Neural-network predictions:

We ran ML-r2SCAN on paired Y-on-V and V-on-Y antisites in Y3VB7 [Cmcm] (charge: 0) and found that its antisite pair formation energy (nearby sites) is 3.49 eV.

We ran ML-r2SCAN on paired Ni-on-Pt and Pt-on-Ni antisites in NiPt3Si4 [P21/m] (charge: 0) and found that its antisite pair formation energy (nearby sites) is -0.03 eV.

When paired Ge-on-Ir and Ir-on-Ge antisites in CrIrGe [P-62m] (charge: 0) is calculated with ML-r2SCAN, the antisite pair formation energy (nearby sites) is 1.76 eV.

We ran ML-r2SCAN on Pt and Te on each other's sites in Sc6PtTe2 [P-62m] (charge: 0) and found that its antisite pair formation energy (nearby sites) is 1.06 eV.

We ran ML-r2SCAN on paired Ca-on-Co and Co-on-Ca antisites in CaLa3Co4Al8 [Cmcm] (charge: 0) and found that its antisite pair formation energy (nearby sites) is 2.19 eV.

We ran ML-r2SCAN+rVV10 on paired V-on-S and S-on-V antisites in VS2 [R-3] (charge: 0) and found that its antisite pair formation energy (nearby sites) is 4.84 eV.

When paired Pd-on-Sc and Sc-on-Pd antisites in PdScSi2 [P21/m] (charge: 0) is calculated with ML-r2SCAN, the antisite pair formation energy (nearby sites) is 2.23 eV.

When Ag and Cu on each other's sites in YAg2Cu [Fm-3m] (charge: 0) is calculated with ML-r2SCAN, the antisite pair formation energy (nearby sites) is -0.07 eV.